Predictions of a model fitted to DFT for known or invented materials.

Calculations on amorphous Si91Au9 oxynitride with 42% N with ML-r2SCAN+rVV10 (remark: a learned potential made the glass) yield an E of 136 GPa. Calculations on non-crystalline Si–As–Sb–Te (12 at.% Si, 16 at.% As, 23 at.% Sb and 49 at.% Te) with ML-r2SCAN+rVV10 (remark: a learned potential made the glass) yield an E of 20.6 GPa. Calculations on non-crystalline Al-Si-O-N (cation ratio Al:Si = 76:24, N/(N+O) = 0.5) with ML-r2SCAN+rVV10 (remark: a learned potential made the glass) yield an E of 196 GPa. With ML-r2SCAN+rVV10, we obtain for non-crystalline Si–As–P–S (64 at.% Si, 4 at.% As, 5 at.% P and 27 at.% S) (remark: a learned potential made the glass) an E of 59 GPa. With ML-r2SCAN+rVV10, we obtain for non-crystalline Hf0.53Ca0.22Si0.14Zr0.11Ox (remark: a learned potential made the glass) an E of 114 GPa. With ML-r2SCAN+rVV10, we obtain for amorphous Ge39As9Te52 (remark: a learned potential made the glass) an E of 26.0 GPa. With ML-r2SCAN+rVV10, we obtain for amorphous Si46Zn42As12 oxide (remark: a learned potential made the glass) an E of 67 GPa. Calculations on a-Co–Fe–Ta–P (60 at.% Co, 16 at.% Fe, 6 at.% Ta and 18 at.% P) with ML-r²SCAN (remark: a learned potential made the glass; the modulus is about 15% above a fully relaxed glass's) yield an E of 166 GPa.